Rough figures, taken from calculations and perturbed at random.

Evaluating the upper bound on the migration barrier (in all three dimensions) for As migration by the interstitial mechanism in ZrO2 (P21/c, monoclinic, charge -1) with approximate DFT-r2SCAN gives about 2.40 eV.
Based on approximate DFT-r2SCAN, the segregation energy at the deepest site for Zn dissolved in Cu at 650 K is estimated at 0.00 eV.
The approximate DFT-r2SCAN prediction for the partition energy (inside In0.5Al0.5As less inside In0.5Ga0.5As) of substitutional Mn on the Al, Ga or In site at the In<sub>0.5</sub>Al<sub>0.5</sub>As/In<sub>0.5</sub>Ga<sub>0.5</sub>As(001) heterointerface (1.44×10¹⁴ per cm²) is -0.02 eV.
The approximate DFT-HSE06 functional places the binding energy (positive if they attract) (between neutral defects) for the S<sub>C</sub>–S<sub>C</sub> center in 4H-SiC (P6<sub>3</sub>mc, #186) at -0.45 eV.
The approximate DFT-r2SCAN migration barrier (along [0 0 1]) for diffusion of interstitial palladium in α-quartz GeO<sub>2</sub> (q = +2) is 0.89 eV.
Applied to Sn_Si at the a-Ti<sub>0.50</sub>Si<sub>0.50</sub>/Si contact (plane 3, site 1, 4 Si neighbours, sample 7), approximate HSE06 with spin–orbit coupling gives the segregation energy from the bulk as 0.3 eV.
In the approximate DFT-HSE06 description of vacancy-mediated sodium diffusion on the beryllium sublattice in wurtzite BeO (q = -3) (remark: The guest and the vacancy have formal charges of one sign, so they may repel, and be kept together only by the definition), the migration barrier (within the (0 0 1) plane) is about 1.74 eV.
If you need the segregation energy from the bulk for a substitutional antimony impurity at the a-Ni<sub>0.50</sub>(Si,Ge)0.50-on-Si<sub>0.5</sub>Ge<sub>0.5</sub> contact (sample 4, atomic plane 5, Si site 2, first shell of 3 Ge and 1 Si), approximate r²SCAN (VASP, relaxed, k points: 4, spin orbit: False) gives -0.43 eV.
Approximate DFT-r2SCAN | a Σ5 twist (100) grain boundary in Cu with S in hole 2 and S in hole 3 and C for its roomy atom and its tight atom taken out | segregation energy per defect | about 0.24 eV
Property: electron barrier from the first layer into the second; system: In0.25Al0.75As0.4375P0.5625/GaAs on GaAs(001); approximate HSE06 with spin–orbit coupling value: about 0.2 eV.
Within the approximate DFT-r2SCAN approximation, the binding energy (positive if they attract) (P_C(+1) + v_C(-1) → P_C–v_C(0)) for P on C's site next to a vacancy of C in C (Fd-3m) takes the value about 5.63 eV.
Within approximate DFT-r2SCAN, the lowest energy found relative to the nearest pair (charge +3, 4.77 Å apart) for Nb on Hf's site next to a vacancy of O in monoclinic HfO2 (P21/c) comes to about 0.0 eV.
Going by approximate DFT-r2SCAN, the lowest energy found relative to the nearest pair (charge -1, 4.61 Å apart) for the N<sub>S</sub>–W<sub>Mo</sub> center in 2H-MoS<sub>2</sub> (P6<sub>3</sub>/mmc, #194) should be about 0.25 eV.
With approximate r²SCAN+rVV10 with HSE06 band edges, the conduction offset (film less substrate) for P-3m1 ZrSe<sub>2</sub> (0001) covered by P2<sub>1</sub>/c LaVO<sub>4</sub> (001) is about 1.6 eV.
